Formula	Method	Remark	Schottky barrier to the conduction band [eV]
GaN (0001) contacted by Nb₃Ge	ML-r2SCAN with HSE06 band edges	this method failed a lab check	0.72
Si (111) contacted by VB₂	ML-r2SCAN with HSE06 band edges	this method failed a lab check	0.56
PdH on AlSb(001)	ML-r2SCAN with HSE06 band edges	this method failed a lab check	0.95
ZrAs on ZnO(0001)	ML-r2SCAN with HSE06 band edges	this method failed a lab check	-0.73
TiCu on Si(001), with segregated F	ML-r2SCAN with HSE06 band edges	this method failed a lab check	0.35
Ru2Si on ZnO(000-1)	ML-r2SCAN with HSE06 band edges	this method failed a lab check	-0.12
c-BN (110) contacted by VN	ML-r2SCAN with HSE06 band edges	this method failed a lab check	3.28
Ge (110) contacted by Yb	ML-r2SCAN with HSE06 band edges	this method failed a lab check	0.60